Estimates, from a fitted model

Each compound, then its ML-estimated formation enthalpy [eV/atom]
Sr7V4Ge2O19: -2.89
V₇C₃ (Pnma): -0.51
LaBr₁₃: -0.68
EuAl₄Ni₂B₃O₁₄: -2.92
Sr₃Si₄: -0.47
Pr2Mg: -0.11
BaGa₁₂O₁₉ (barium hexagallate): -2.34
H6LiO7Re: -1.31
Fe₄Al₁₁: -0.27
BaZn₁₃: -0.17
MgCr2Te4 (Pnma): -0.58
ZrTeF₈: -2.97
CuPSe: -0.19
LiPO₂Cl₂: -2.02
RbAs2: -0.43
KRb₃Ta₉GaO₂₆: -2.93
LaAlRh₅: -0.53
Er₂TiO₅: -3.73
Sr6ReO8: -2.85
CaTiTe₃: -1.16
Cs₂RbLaBr₆: -2.17
Mn2Sn2Ni3S3O18: -1.67
Ni3In2: -0.22
Li₅Be₃Co₃F₂₀: -2.91